Approximate values from a learned model for materials that may not exist (not simulated directly):

Calculations on rhombohedral CoGe(BO3)2 (R-3, #148) (at 300 K) with ML-r2SCAN+U yield a lattice thermal conductivity along the c axis of 14 W m-1 K-1.

With ML-r2SCAN+U, we obtain for monoclinic MgAs4O7 (P21/m, #11) (at 300 K) a lattice thermal conductivity along the c axis of 2.3 W m-1 K-1.

With ML-r2SCAN, we obtain for tetragonal Y2Cu2O5 (P42/m, #84) (at 300 K) a lattice thermal conductivity along the c axis of 10 W m-1 K-1.

Calculations on MoMnN2 (Pmmn) (at 300 K) with ML-r2SCAN yield a lattice thermal conductivity along the c axis of 17 W m-1 K-1.

With ML-r2SCAN+rVV10, we obtain for tetragonal Zn2SnO2S2 (I4/mmm, #139) (at 300 K) a lattice thermal conductivity along the c axis of 4 W m-1 K-1.

With ML-r2SCAN+U, we obtain for rhombohedral Mg2CoAsO6 (R3m, #160) (at 300 K) a lattice thermal conductivity along the c axis of 22 W m-1 K-1.

With ML-r2SCAN, we obtain for tetragonal LiWAsO6 (P42nm, #102) (at 300 K) a lattice thermal conductivity along the c axis of 7 W m-1 K-1.

With ML-r2SCAN, we obtain for trigonal NpP2S6 (P-3m1, #164) (at 300 K) a lattice thermal conductivity along the c axis of 1.7 W m-1 K-1.

With ML-r2SCAN, we obtain for tetragonal TlPrW2O8 (P4/nnc, #126) (at 300 K) a lattice thermal conductivity along the c axis of 1.1 W m-1 K-1.

With ML-r2SCAN+U, we obtain for Sr4Fe9CoMoO22 (Pm) (at 300 K) a lattice thermal conductivity along the c axis of 1.7 W m-1 K-1.

Calculations on Rb2Ta6VCl18 (R-3) (at 300 K) with ML-r2SCAN+U yield a lattice thermal conductivity along the c axis of 1.0 W m-1 K-1.

Calculations on monoclinic Y2GeO5 (C2/c, #15) (at 300 K) with ML-r2SCAN yield a lattice thermal conductivity along the c axis of 3.1 W m-1 K-1.

With ML-r2SCAN, we obtain for monoclinic Cu2FeGeTe2S2 (C2, #5) (at 300 K) a lattice thermal conductivity along the c axis of 6 W m-1 K-1.

With ML-r2SCAN, we obtain for orthorhombic BaSn2B2O8 (Pnma, #62) (at 300 K) a lattice thermal conductivity along the c axis of 4 W m-1 K-1.

Calculations on orthorhombic LaMg2NbP4 (Pmn21, #31) (at 300 K) with ML-r2SCAN yield a lattice thermal conductivity along the c axis of 5 W m-1 K-1.

With ML-r2SCAN+rVV10, we obtain for monoclinic ZnSnSbP (Cc, #9) (at 300 K) a lattice thermal conductivity along the c axis of 15 W m-1 K-1.

Calculations on monoclinic Hg2CdO2Cl2 (C2/m, #12) (at 300 K) with ML-r2SCAN+rVV10 yield a lattice thermal conductivity along the c axis of 1.1 W m-1 K-1.

With ML-r2SCAN+U, we obtain for orthorhombic BaTb2MgO5 (Immm, #71) (at 300 K) a lattice thermal conductivity along the c axis of 2.9 W m-1 K-1.

Calculations on rhombohedral LiCuMg11Zn15Te27 (R3m, #160) (at 300 K) with ML-r2SCAN yield a lattice thermal conductivity along the c axis of 6 W m-1 K-1.

With ML-r2SCAN, we obtain for orthorhombic Cs2LiInBi2 (Ibam, #72) (at 300 K) a lattice thermal conductivity along the c axis of 1.1 W m-1 K-1.

Calculations on tetragonal Zn2MnFe3O8 (I41cd, #110) (at 300 K) with ML-r2SCAN+U yield a lattice thermal conductivity along the c axis of 14 W m-1 K-1.

With ML-r2SCAN, we obtain for rhombohedral Ca3EuRhO6 (R-3c, #167) (at 300 K) a lattice thermal conductivity along the c axis of 4 W m-1 K-1.

With ML-r2SCAN, we obtain for monoclinic RaBiBO4 (P21/m, #11) (at 300 K) a lattice thermal conductivity along the c axis of 2.0 W m-1 K-1.

With ML-r2SCAN, we obtain for Na2InAlS4 (I-4) (at 300 K) a lattice thermal conductivity along the c axis of 2.0 W m-1 K-1.